Machine-learning estimates, not calculations

1. Pm-3m ScPt(111) on P63/mmc Os(10-10): ML-r2SCAN+rVV10 ideal work of separation 4.02 J/m²
2. hexagonal LaZn$_{5}$(10-10) on a cubic ZrRu(100) substrate: ML-r2SCAN+rVV10 ideal work of separation 3.93 J/m²
3. orthorhombic SrSn(111) on a trigonal ZrS$_{2}$(0001) substrate: ML-r2SCAN+rVV10 (remark: this method failed a lab check: work of separation) ideal work of separation 0.98 J/m²
4. orthorhombic Fe$_{3}$Al$_{2}$Si$_{4}$(010) on a NiAs-type RhTe(10-10) substrate: ML-r2SCAN+rVV10 ideal work of separation 2.38 J/m²
5. cubic AcH$_{2}$(111) on a hexagonal Y$_{5}$Ge$_{3}$(0001) substrate: ML-r2SCAN+rVV10 ideal work of separation 1.45 J/m²
6. orthorhombic ZrSi(111) on a body-centered tetragonal In(001) substrate: ML-r2SCAN+rVV10 ideal work of separation 1.53 J/m²
7. P63/mmc PtSb(10-11) on Pm-3m CoAl(110): ML-r2SCAN+rVV10 ideal work of separation 2.7 J/m²
8. Tl(0001) on top of Al-terminated Ti$_{2}$AlC(0001) (211 MAX structure): ML-r2SCAN+rVV10 (remark: this method has passed no lab check, and failed one on pairs that react) ideal work of separation 1.14 J/m²